Estimated by a model fitted to DFT

* Fe2B(001) (I4/mcm) on a Sb2Te3(0001) (R-3m) substrate: ML-estimated r²SCAN+rVV10 (remark: this method failed a lab check: work of separation) work of separation per unit area 1.73 J m-2